Estimates, from a fitted model

Columns: ML-estimated energy gap [eV]; ML-estimated highest zone-centre phonon frequency [cm⁻¹]; ML-estimated bulk modulus [GPa]; ML-estimated coefficient of thermal conductivity [W/(m K)]; ML-estimated melting point T_m [K]
AgCd0.75Zn0.25AsS3 | 2.10 387 38.1 0.461 870
Sc1.92In0.08TeSe2O10 | 4.11 920 39.9 1.94 1200
Ba3Y5Hf12N23 | 2.11 747 164 3.29 2600
Al0.21B0.79N (space group F-43m, No. 216) | 5.82 1106 336 94 2000
KEuNbS4 (space group Pnma, No. 62) | 1.58 411 29.9 1.22 1300
SeO1.95S0.05 | 4.26 991 31.7 2.14 590
O8Se2Zr | 4.59 993 63 3.37 1000
CdSi0.92Sn0.08As2 | 1.43 403 73 3.59 1100
CdS3Pb | 1.49 353 50 0.93 970
BaLi0.75K0.25As | 1.21 340 33.8 1.42 1300
Tl3.8Cs0.2PbSe3 | 0.49 145 27.6 0.417 880
Be4CsGa5Te12 | 1.75 485 30.6 2.02 1200
Rb4Sc2Zn2Si5S13 | 2.88 573 34.4 1.03 1200
BiPSe3.6S0.4 | 1.28 477 29.8 0.78 850
europium dibromide (EuBr2) | 3.53 146 28.8 1.02 1000
KZrV3CuS7 | 0.51 417 64 1.57 1500
La4InBiS9 | 1.81 353 59 0.70 1600
Ag2ZrF2Se1.4S0.6O6 | 3.28 1018 44.9 0.60 870
Na4YbAlSe5 | 2.11 347 31.4 0.97 1200
Cs0.8Rb0.2VO3 (space group Pbcm, No. 57) | 2.94 986 26.0 1.32 930
CdGa2SiTe6 | 1.45 389 31.9 0.86 990
CuAl0.94In0.06S2 | 3.28 453 95 3.00 1500
Sn0.73Al0.27O2 (space group P4_2/mnm, No. 136) | 4.22 814 220 31.5 2000
trititanium tetranitride (Ti3N4) | 0.89 735 252 7.1 2200